These calculated values have been blurred a little, so none is exact

We ran approximate HSE06 on the Sn_Hf-Sn_Hf pair in monoclinic HfO2 and found that its binding energy (positive if they attract) (Sn_Hf(0) + Sn_Hf(0) → Sn_Hf–Sn_Hf(0)) is 0.62 eV.

We ran approximate HSE06 on a nearest-neighbor pair of a C_i interstitial and a Pt atom occupying a Si site in diamond cubic Si (space group Fd-3m) (remark: Pt_Si–C_i(0) can rearrange into a lower defect; the host may rearrange around Pt_Si–C_i(0); Pt_Si–C_i can rearrange into a lower defect) and found that its transition level above valence band (+1/0) is 0.22 eV.

When Ge substituting for Si directly beside a single Mg atom replacing Si in 4H-SiC is calculated with approximate HSE06, the fixed-charge binding energy for Ge_Si(0) + Mg_Si(0) → Ge_Si–Mg_Si(0) is 0.37 eV.

When the nearest-neighbour pair of a single Y atom replacing Al and a vacant Al site in alpha-Al2O3 (space group R-3c) is calculated with approximate HSE06 (remark: Y_Al–v_Al can rearrange into a lower defect), the E(-1/-3) − E_VBM is 2.02 eV.

We ran approximate r2SCAN on the +2 state of interstitially diffusing Ca in BN (zinc-blende) (remark: In r2SCAN a form with the displaced host atom further from the guest, or the host further rearranged, lies up to 0.3 eV below the lowest compact form) and found that its migration barrier (in all three dimensions) is 2.4 eV.

When a missing oxygen atom beside scandium substituting for zirconium in monoclinic ZrO2 (space group P21/c) is calculated with approximate HSE06, the complex binding energy, Sc_Zr(-1) + v_O(0) → Sc_Zr–v_O(-1) is 0.05 eV.

When F on O's site next to N on O's site in cubic Y2O3 is calculated with approximate HSE06 (remark: F_O–N_O(+5) may not be converged), the transition level below conduction band (+5/+3) is 4.51 eV.

When the first-neighbour pair formed by Ti occupying one In site and the H_i defect in bixbyite In2O3 is calculated with approximate HSE06, the Fermi-level-dependent binding energy at the conduction band's bottom is -0.11 eV.

When Ga replacing a Si atom next to Mg at a Si site in α-quartz SiO2 (space group P3221) is calculated with approximate HSE06 (remark: Ga_Si–Mg_Si(-3) may not be converged), the -2/-3 charge-state transition energy above the VBM is 4.74 eV.